Estimated by a model fitted to DFT

zinc-blende BAs, (Fᵢ–As_B) defect complex; ML-predicted HSE06; Eb (positive means attraction) for As_B× + Fᵢ′ → (As_B–Fᵢ)′: 0.48 eV
Si, (Siᵢ–P_Si) defect complex; ML-predicted HSE06; Eb (positive means attraction) for P_Si• + Siᵢ′ → (P_Si–Siᵢ)×: 1.2 eV
GaAs, (Vac_As–Na_Ga) defect complex; ML-HSE06; Eb (positive means attraction) for neutral defects: 2.45 eV
β-Si3N4 (space group P63/m), C on N's site next to C on Si's site; ML-predicted HSE06; Eb (positive means attraction) for C_N× + C_Si× → (C_N–C_Si)×: 1.45 eV
GaN, (Vac_Ga–Li_Ga) defect complex; surrogate HSE06; Eb (positive means attraction) for Li_Ga′′ + Vac_Ga′′ → (Li_Ga–Vac_Ga)′′′′: -1.28 eV
monoclinic ZrO₂, (Hᵢ–In_Zr) defect complex; estimated HSE06; Eb (positive means attraction) for Fermi energy at mid-gap: 0.46 eV
alpha-quartz GeO2 (space group P3121), Sc on Ge's site next to Si on Ge's site; estimated HSE06; Eb (positive means attraction) for Sc_Ge′ + Si_Ge× → (Sc_Ge–Si_Ge)′: 0.11 eV
alpha-quartz SiO2 (space group P3221), Be on Si's site next to S on O's site; estimated HSE06; Eb (positive means attraction) for Be_Si• + S_O•• → (Be_Si–S_O)•••: 6.73 eV